Values estimated by a neural network for materials that may not exist (not first-principles results)

With ML-r²SCAN with HSE06 band edges, we obtain for LaSe/In2AsP(001) (remark: this method failed a lab check) an electron Schottky barrier of -0.1 eV. With ML-r²SCAN with HSE06 band edges, we obtain for ScIr on GaSb(110) (remark: this method failed a lab check) an electron Schottky barrier of 0.2 eV. Calculations on ScNiSi/Si(100), with interfacial Hf with ML-r²SCAN with HSE06 band edges (remark: this method failed a lab check) yield an electron Schottky barrier of 0.3 eV. Calculations on ScAg on InGaP2(110) with ML-r²SCAN with HSE06 band edges (remark: this method failed a lab check) yield an electron Schottky barrier of 0.7 eV. Calculations on RhBi/InP(100) with ML-r²SCAN with HSE06 band edges (remark: this method failed a lab check) yield an electron Schottky barrier of 0.4 eV. Calculations on Y3Si5 on 4H-SiC(000-1) with ML-r²SCAN with HSE06 band edges (remark: this method failed a lab check) yield an electron Schottky barrier of 2.1 eV. Calculations on NbAl3/In2AsP(001) with ML-r²SCAN with HSE06 band edges (remark: this method failed a lab check) yield an electron Schottky barrier of -0.1 eV. With ML-r²SCAN with HSE06 band edges, we obtain for Ca5Si3 on ZnO(0001) (remark: this method failed a lab check) an electron Schottky barrier of -0.5 eV. With ML-r²SCAN with HSE06 band edges, we obtain for ScCo/β-Ga2O3(-201) (remark: this method failed a lab check) an electron Schottky barrier of -0.4 eV. With ML-r²SCAN with HSE06 band edges, we obtain for Zr5Si3/Ge(110) (remark: this method failed a lab check) an electron Schottky barrier of 0.5 eV. Calculations on Sc3CoC4/Ga2AsSb(110) with ML-r²SCAN with HSE06 band edges (remark: this method failed a lab check) yield an electron Schottky barrier of 0.0 eV. Calculations on PtSn2 on N-terminated diamond(110) with ML-r²SCAN with HSE06 band edges (remark: this method failed a lab check) yield an electron Schottky barrier of 2.1 eV. With ML-r²SCAN with HSE06 band edges, we obtain for VB on Ge(001) (remark: this method failed a lab check) an electron Schottky barrier of 0.6 eV. Calculations on V4As3 on GaN(000-1) with ML-r²SCAN with HSE06 band edges (remark: this method failed a lab check) yield an electron Schottky barrier of 0.9 eV. Calculations on VNi2Ga/Si(111), with interfacial Sr with ML-r²SCAN with HSE06 band edges (remark: this method failed a lab check) yield an electron Schottky barrier of 0.3 eV. With ML-r²SCAN with HSE06 band edges, we obtain for TaSn2/AlN(10-10) (remark: this method failed a lab check) an electron Schottky barrier of 2.4 eV. With ML-r²SCAN with HSE06 band edges, we obtain for Cr3Ga/CdSe(0001) (remark: this method failed a lab check) an electron Schottky barrier of -0.4 eV. With ML-r²SCAN with HSE06 band edges, we obtain for ZrC/6H-SiC(000-1) (remark: this method failed a lab check) an electron Schottky barrier of 1.5 eV. Calculations on YSe/SiGe(110) with ML-r²SCAN with HSE06 band edges (remark: this method failed a lab check) yield an electron Schottky barrier of 0.9 eV. Calculations on Au3Zn on Si(001), with segregated As with ML-r²SCAN with HSE06 band edges (remark: this method failed a lab check) yield an electron Schottky barrier of 0.4 eV. With ML-r²SCAN with HSE06 band edges, we obtain for Mg2Y/AlGaN2(0001) (remark: this method failed a lab check) an electron Schottky barrier of 1.0 eV. Calculations on PtCoO2/Si(100), with interfacial Cl with ML-r²SCAN with HSE06 band edges (remark: this method failed a lab check) yield an electron Schottky barrier of 0.4 eV. With ML-r²SCAN with HSE06 band edges, we obtain for Nb5Te4/AlN(10-10) (remark: this method failed a lab check) an electron Schottky barrier of 2.6 eV. Calculations on YSb/c-BN(001) with ML-r²SCAN with HSE06 band edges (remark: this method failed a lab check) yield an electron Schottky barrier of 3.6 eV. Calculations on WIr3 on AlN(10-10) with ML-r²SCAN with HSE06 band edges (remark: this method failed a lab check) yield an electron Schottky barrier of 3.0 eV. With ML-r²SCAN with HSE06 band edges, we obtain for NiB/Si(111), with interfacial Cl (remark: this method failed a lab check) an electron Schottky barrier of 0.5 eV. Calculations on Pt3In/ZnS(001) with ML-r²SCAN with HSE06 band edges (remark: this method failed a lab check) yield an electron Schottky barrier of 1.7 eV. Calculations on Ca5Si3/diamond(110) with ML-r²SCAN with HSE06 band edges (remark: this method failed a lab check) yield an electron Schottky barrier of 4.0 eV. Calculations on MoIr/Cd2SeTe(110) with ML-r²SCAN with HSE06 band edges (remark: this method failed a lab check) yield an electron Schottky barrier of -0.3 eV. Calculations on Sc3In/GaN(000-1) with ML-r²SCAN with HSE06 band edges (remark: this method failed a lab check) yield an electron Schottky barrier of 0.2 eV. With ML-r²SCAN with HSE06 band edges, we obtain for K/β-Ga2O3(010) (remark: this method failed a lab check) an electron Schottky barrier of 0.3 eV. With ML-r²SCAN with HSE06 band edges, we obtain for ScNi/GaN(10-10) (remark: this method failed a lab check) an electron Schottky barrier of 0.7 eV.